Estimates for ideal, clean interfaces

When Fdd2 Au2O3(110) on Fd-3m Co3O4(100) is calculated with ML-estimated r2SCAN+rVV10, the work of separation is 2.66 J/m^2.